These calculated values have been blurred a little, so none is exact.

When the C/S co-doped Ru (10-15) grain boundary (C: interstitial site 2 + loose substitutional site, S: tight substitutional site) is treated with approximate r2SCAN (Ansatz, on a learned potential's structure, coarse mesh), the per-defect segregation energy is -1.4 eV.
Checked the approximate r2SCAN+rVV10 with HSE06 band edges conduction band offset Ec(CsHgF3) − Ec(VFeSb) for cubic CsHgF3(110) grown on cubic VFeSb(110) and got -0.25 eV.
For the (Ga(Mg)–B(Mg)) defect complex in rock-salt MgO (remark: B_Mg–Ga_Mg(-2) has rearranged away from the named sites), the (0/2−) thermodynamic transition level above the valence band edge at the approximate DFT-HSE06 level of theory is about 5.98 eV.
Result for vacancy-mediated Ti diffusion on the Mg sublattice in MgO (Fm-3m, rock-salt, charge state 0), approximate DFT-HSE06 level, energy of the highest-lying transition state in which the impurity atom moves: about 2.8 eV.
Based on approximate r2SCAN+rVV10 with HSE06 band edges, the electron barrier height for R-3c Zr3O(0001) on P-6c2 BaTiSi3O9(11-20) (remark: this method failed a lab check: a barrier's change between two metals on one substrate) is estimated at 0.66 eV.
Estimated relative energy of the most stable configuration found at 3.61 Å separation (q = 0, closest pair set to zero) for the (Nb(Sn)–N(O)) defect complex in rutile SnO2 (P4_2/mnm) (approximate DFT-r2SCAN): 0.5 eV.
For reference, the approximate DFT-HSE06 pairing energy for Hf(In)^{+} + Sn(Ga)^{+} ⇌ (Hf(In)-Sn(Ga))^{2+} (> 0 is attractive) for the (Sn(Ga)–Hf(In)) defect complex in InGaZnO4 (P2/m, ordered alloy structure) (remark: Hf_In–Sn_Ga(+2) can rearrange into a lower defect) is 0.16 eV.
Applied to Zn in place of Ge or Si at the interface of Si on Si0.75Ge0.25(001) (0.83×10¹⁴ per cm²) (remark: the alloy is an ordered stand-in), approximate DFT-r2SCAN gives the E_seg (relative to bulk Si0.75Ge0.25) as about 0.01 eV.
Going by approximate DFT-r2SCAN, the (5+/3+) thermodynamic transition level above the valence band edge for the (Y(Zr)–C(O)) defect complex in HfZrO4 (Pc, ordered alloy structure) (remark: C_O–Y_Zr(+5) has rearranged away from the named sites; C_O–Y_Zr(+5) may not be converged; the host may rearrange around C_O–Y_Zr(+3)) should be about 1.58 eV.
For reference, the approximate dielectric-dependent hybrid+SOC conduction band offset Ec(β-Al0.25In0.25Ga1.5O3) − Ec(β-Al1.25Ga0.75O3) for the β-Ga0.75Al1.25O3–β-Al0.25In0.25Ga1.5O3 heterointerface on β-Ga2O3(010) is -1.4 eV.
Based on approximate DFT-HSE06, the pairing energy for N(O)^{3+} + Sr(Hf)^{-} ⇌ (N(O)-Sr(Hf))^{2+} (> 0 is attractive) for the (Sr(Hf)–N(O)) defect complex in ferroelectric orthorhombic HfO2 is estimated at 2.1 eV.
In approximate DFT-HSE06, the pairing energy for neutral pair from neutral constituents (> 0 is attractive) associated with the (V(Cu)–Cl(O)) defect complex in cuprite (Cu2O) (remark: the host may rearrange around v_Cu(0)) is 3.2 eV.
For reference, the approximate HSE06+SOC conduction band offset Ec(ZnS0.5625Te0.4375) − Ec(ZnS0.125Se0.875) for ZnS0.125Se0.875/ZnS0.5625Te0.4375 on GaAs(001) is 0.33 eV.
What does approximate DFT-r2SCAN give for the E_seg (relative to bulk In0.5Ga0.5P) of O in place of P at the interface of In0.5Al0.5P on In0.5Ga0.5P(001) (1.55×10¹⁴ per cm²)? about -0.89 eV.
The interfacial segregation energy (Ge bulk reference) obtained with approximate DFT-HSE06 for substitutional S on Ge or Si sites at the Si0.5Ge0.5/Ge(001) interface (1.55 x 10^14 cm^-2) (remark: the alloy is an ordered stand-in) is -0.29 eV.
[approximate DFT-r2SCAN] The pairing energy for O(As)^{-} + Si(Ga)^{+} ⇌ (O(As)-Si(Ga))^{0} (> 0 is attractive) for the (Si(Ga)–O(As)) defect complex in zinc-blende GaAs (F-43m) (remark: the host may rearrange around O_As(-1)) is 0.8 eV.
